Please note that all values here are machine-learned estimates of the indicated method's results, not actual calculations or measurements. Some random noise has been added.

We consider a film of Mo(110) on NbB(111) (CrB structure) with 13.6 O atoms per square nanometre at the interface (remark: not checked against measurements), for which the estimated r2SCAN relaxed separation energy per unit area is about 2.1 J/m2.
Checked the estimated r2SCAN work of adhesion (energy per area to part the interface into relaxed surfaces, leaving the impurity where the energy is lower) for a layer of Co(0001) on a substrate of Ti-ended PbTiO3(100) (tetragonal perovskite structure) with 3.1 atoms/nm² of Ti sandwiched between them (remark: not checked against measurements) and got 2.4 J/m2.
In this work, the relaxed separation work for a film of Al(111) on rhombohedral trifluoride-type AlF3(01-12) with F at 0.45 monolayer coverage at the interface (remark: not checked against measurements) at the estimated r2SCAN level is about 1.31 J/m2.
Evaluating the work of separation for an overlayer of Rh(001) on La2O3(0001) (A-type sesquioxide structure) with 1.0e15 N atoms per square centimetre at the buried interface (remark: not checked against measurements) with estimated r2SCAN gives 0.3 J/m².
Applied to monazite-type LaPO4(010) covered first with H at an areal density of 5.4 nm^-2 and then with Sb(0001) (remark: this method failed a lab check: a work of adhesion's change between two substrates), estimated r2SCAN+rVV10 gives the relaxed work of separation (impurity left on the energetically preferred surface) as 0.4 J/m2.
Modelling Al-ended 211 MAX-type Ti2AlN(0001) covered first with C impurities at 2.9e14 cm⁻² and then with In(101) (remark: this method has passed no lab check, and failed one on pairs that react) with estimated r2SCAN+rVV10, one finds that the relaxed separation work (lower of the values for leaving the impurity on the film or on the substrate) is about 1.2 J/m².
For Cu(111) on ZrO2-ended BaZrO3(001) (cubic perovskite structure) with an amount of F equivalent to 0.55 ML trapped beneath the film (remark: this method failed a lab check: a work of adhesion's change between two substrates), the work of separation expected from estimated r2SCAN+rVV10 is 1.3 J/m2.
